Estimated by a model fitted to DFT

Task: estimate the surrogate HSE06 result for the Ti_Si-Ti_Si pair in 4H-SiC [P63mc].
Answer: binding energy of the complex formed via Ti_Si(0) + Ti_Si(0) → Ti_Si–Ti_Si(0) 0.11 eV